Estimated by a model fitted to DFT

| Formula | Functional | Remark | Work of separation W_sep [J/m^2] |
|---|---|---|---|
| magnesium(0001) (P63/mmc)/gadolinium scandate (100) (Pnma) | ML-estimated r²SCAN+rVV10 | this method failed a lab check: work of separation | 1.13 |
| platinum(111) (Fm-3m)/silver pertechnetate (112) (I41/a) | ML-estimated r²SCAN+rVV10 | this method failed a lab check: work of separation | 1.03 |